Estimated by a model fitted to DFT

When Be(0001) on TeO2(101) (paratellurite structure) is calculated with ML-r2SCAN+rVV10 (remark: this method failed a lab check: a work of adhesion's change between two substrates), the work of interfacial separation per unit area is 0.96 J/m^2.
We ran ML-r2SCAN+rVV10 on cubic NaCl (100) grown on orthorhombic Rb2Se3 (110) and found that its interface separation energy is 0.2 J/m^2.
When P63/mmc V2AlC(0001) on Fm-3m HoTe(100) is calculated with ML-r2SCAN+rVV10, the interface separation energy is 2.35 J/m^2.
When Fd-3m C(100) on I-42d CuBS2(101) is calculated with ML-r2SCAN+rVV10, the interface separation energy is 2.08 J/m^2.
We ran ML-r2SCAN+rVV10 on cubic ErMg (100) grown on trigonal Tm2O2S (01-11) (remark: this method failed a lab check: work of separation) and found that its interface separation energy is 2.39 J/m^2.
When P-6m2 TaN(11-20) on I-4 Ti3Ge(101) is calculated with ML-r2SCAN+rVV10, the interface separation energy is 4.2 J/m^2.
We ran ML-r2SCAN+rVV10 on R-3m KDyS2(0001) on P-3m1 CaO2H2(0001) and found that its interface separation energy is 0.27 J/m^2.
We ran ML-r2SCAN+rVV10 on orthorhombic YGe (111) grown on cubic SrZrO3 (110) (remark: this method failed a lab check: work of separation) and found that its interface separation energy is 1.55 J/m^2.
We ran ML-r2SCAN+rVV10 on tetragonal HfO2 (001) grown on orthorhombic BaZnF4 (010) and found that its interface separation energy is 0.94 J/m^2.
We ran ML-r2SCAN+rVV10 on tetragonal SrBr2 (100) grown on cubic Rb2PtCl6 (111) and found that its interface separation energy is 0.36 J/m^2.
When cubic LaN (100) grown on orthorhombic As2O5 (100) is calculated with ML-r2SCAN+rVV10, the interface separation energy is 2.63 J/m^2.
We ran ML-r2SCAN+rVV10 on tetragonal CuAu (101) grown on orthorhombic AuSn4 (001) and found that its interface separation energy is 1.6 J/m^2.